Surrogate-model predictions

[ML-estimated HSE06] Hf0.5Zr0.5O2 in hafnia's polar orthorhombic form, with Hf and Zr in alternate (001) planes, Mn at a site normally held by Zr paired with one Y atom in place of a host Zr atom at nearest-neighbour distance: binding energy evaluated at mid-gap = -0.03 eV
[surrogate HSE06] m-ZrO2, F substituting for O paired with an extra, interstitial O atom: binding energy (attraction positive) for F_O(+1) + O_i(+1) → F_O–O_i(+2) = -0.15 eV
[ML-estimated HSE06] InGaZnO4 (P2/m), complex of germanium replacing a gallium atom and zinc replacing a gallium atom, an ordered alloy (remark: shallow levels aren't counted): transition level for +1/0 relative to the VBM = 0.24 eV
[estimated HSE06] TiO2, -1 state of F interstitial, anatase: kinetic barrier to long-range diffusion = 0.5 eV
[ML-HSE06] zinc-blende AlAs, complex of lanthanum replacing an aluminum atom and a Ta_Al substitution: energy gain upon La_Al(0) + Ta_Al(+1) → La_Al–Ta_Al(+1) = 0.13 eV
[ML-predicted HSE06] bixbyite Y2O3, Mo at a site normally held by Y next to the Li_i defect (remark: shallow levels aren't counted): transition level above valence band (0/-1) = 5.03 eV
[estimated HSE06] m-HfO2, complex of substitutional Na on the Hf sublattice and a V_O vacancy (remark: shallow levels aren't counted): transition level above valence band (-1/-2) = 4.65 eV
[ML-estimated HSE06] wurtzite GaN, Si on Ga's site next to a vacancy of N (remark: shallow levels aren't counted): ε(+1/0) − E_V = 2.63 eV
[ML-HSE06] Al2O3, interstitially diffusing Co, q = 0, corundum: energy barrier for diffusion (excluding formation) = 1.66 eV
[ML-estimated HSE06] fluorite CaF2, Hf replacing a Ca atom paired with a N atom occupying a F site (remark: shallow levels aren't counted): E(+1/0) − E_VBM = 3.89 eV
[estimated r2SCAN] SiC, Co on interstitial sites in the +1 charge state, 3C: activation energy for migration = 2.46 eV
[ML-HSE06] bulk hexagonal BN, Sb occupying one B site next to Ti occupying one B site: E_B (neutral) = 0.84 eV